Values estimated by a neural network (not first-principles results):

Calculations on single-layer PbI2 on a Mo(110) electrode with ML-r2SCAN+rVV10 with HSE06 band edges (remark: this method failed a lab check) yield an electron barrier of 1.0 eV.